Estimated by a model fitted to DFT

F on O's site next to interstitial Li in monoclinic HfO2 was studied in ML-HSE06 (remark: shallow levels aren't counted), where its transition level for 0/-2 relative to the VBM equals 5.61 eV.
Within estimated HSE06, the Ge_Si-S_Si complex in 4H-SiC (space group P63mc) (remark: shallow levels aren't counted) is found to have a transition level above valence band (+2/+1) of 1.93 eV.
Within ML-predicted HSE06, a missing Ga atom beside P in place of one Ga atom in wurtzite GaN (remark: shallow levels aren't counted) is found to have a 0/-1 ionization level above the VBM of 1.65 eV.
Y on Hf's site next to interstitial Cr in Hf0.5Zr0.5O2 in hafnia's polar orthorhombic form, with Hf and Zr in alternate (001) planes was studied in ML-HSE06 (remark: shallow levels aren't counted), where its -1/-2 thermodynamic level (from VBM) equals 5 eV.